Estimates for ideal, clean interfaces

When an AlP(100) [F4̄3m]/BeS(100) [F4̄3m] stack is calculated with ML-predicted r2SCAN+rVV10, the interfacial work of separation is 1.48 J/m².
We ran ML-predicted r2SCAN+rVV10 on a SmRh(110) [Pm3̄m]/Y₂Ti₂O₇(110) [Fd3̄m] stack (remark: this method failed a lab check: work of separation) and found that its interfacial work of separation is 1.67 J/m².